According to ML-r²SCAN, quasi-harmonic to first order, Mg15Si [P-6m2] has a r²SCAN orientation-averaged coefficient of linear thermal expansion at 300 K of 21.0 ppm/K.
According to ML-r²SCAN, quasi-harmonic to first order, ZrNb2C2 [Immm] has a r²SCAN orientation-averaged coefficient of linear thermal expansion at 300 K of 4.6 ppm/K.
At the ML-r²SCAN, quasi-harmonic to first order level, TiTa5C4 [C2/m] shows a r²SCAN orientation-averaged coefficient of linear thermal expansion at 300 K of 4.6 ppm/K.
At the ML-r²SCAN+rVV10 level, Nd3Ta14S33 [I4/mmm] shows an αV/3 at 300 K of 9.6 ppm/K.
According to ML-r²SCAN+U, Y3BeNbPtO3 [R-3m] has an αV/3 at 300 K of 8.3 ppm/K.
At the ML-DFT (r2SCAN) level, Mn4N3 [Pm-3m] shows an αV/3 at 300 K of 10.0 ppm/K.
According to ML-r²SCAN, quasi-harmonic to first order, Ni2Pt5Cu2 [C2/m] has a r²SCAN orientation-averaged coefficient of linear thermal expansion at 300 K of 10.8 ppm/K.
At the ML-DFT (r2SCAN) level, RuB (ruthenium monoboride) [Cmcm] shows an αV/3 at 300 K of 5.6 ppm/K.
At the ML-r²SCAN, quasi-harmonic to first order level, Y2Sc12In12GaPd2 [I4mm] shows a r²SCAN orientation-averaged coefficient of linear thermal expansion at 300 K of 13.2 ppm/K.
According to ML-r²SCAN, quasi-harmonic to first order, MnVCr4CN5 [P-6m2] has a r²SCAN orientation-averaged coefficient of linear thermal expansion at 300 K of 6.0 ppm/K.
According to ML-r²SCAN, quasi-harmonic to first order, AgC3O4N [Pbca] has a r²SCAN orientation-averaged coefficient of linear thermal expansion at 300 K of 19.8 ppm/K.
According to ML-r²SCAN, quasi-harmonic to first order, Sc3GaN4 [R-3m] has a r²SCAN orientation-averaged coefficient of linear thermal expansion at 300 K of 9.9 ppm/K.
At the ML-r²SCAN, quasi-harmonic to first order level, Ti10NiIr4Pt4Rh [Cmm2] shows a r²SCAN orientation-averaged coefficient of linear thermal expansion at 300 K of 8.7 ppm/K.
According to ML-r²SCAN, quasi-harmonic to first order, TlSbO4 [Pnc2] has a r²SCAN orientation-averaged coefficient of linear thermal expansion at 300 K of 5.4 ppm/K.
At the ML-DFT (r2SCAN) level, BePd [P4/mmm] shows an αV/3 at 300 K of 12.0 ppm/K.
According to ML-DFT (r2SCAN), Ta3B4 [Immm] has an αV/3 at 300 K of 5.2 ppm/K.